In place of calculations or measurements, all entries below give a machine-learned model's estimate of what the named method would yield. Some random noise has been added.

The value we adopt for the estimated r²SCAN interfacial segregation energy of the Cr/SiGe(001) heterointerface hosting Sb on the Si sublattice (remark: an idealized interface) is -0.9 eV.
Evaluating the interfacial dopant segregation energy for Al substituting for Si sitting between the V3Si (A15) film and the Si(110) surface (remark: an idealized interface) with estimated r²SCAN gives about -1.4 eV.
Going by estimated r²SCAN, the segregation energy for substitutional P on the Ge site where Mo meets Ge(110) (remark: an idealized interface) should be -1.9 eV.
Going by estimated r²SCAN, the interface segregation energy for the Au_i defect at the interface between V3Ge (relaxed from COD 1538974) and Si(001) (remark: an idealized interface) should be -3.0 eV.
When Ta0.9Nb0.1O2.5 on Si(001) with an extra Cr atom between lattice sites at the interface (remark: an idealized interface; a learned potential made the glass) is treated with estimated r²SCAN, the interface segregation energy is -0.1 eV.
This section concerns a single Ge atom replacing Si at the Si(111) face beneath a layer of CaGe2 (CaSi2 type) (remark: an idealized interface), whose interfacial segregation energy in estimated r²SCAN is -0.20 eV.
Modelling the Se-on-Si substitution at the junction of TiAl2 and Si(111) (remark: an idealized interface) with estimated r²SCAN, one finds that the dopant segregation energy is -2.0 eV.
The estimated r²SCAN number for the segregation energy (minimum dopant energy over interface sites minus its energy within the semiconductor) of the Ru interstitial at the plane of contact between ZrGe and Ge(001) (remark: an idealized interface) is -3.1 eV.
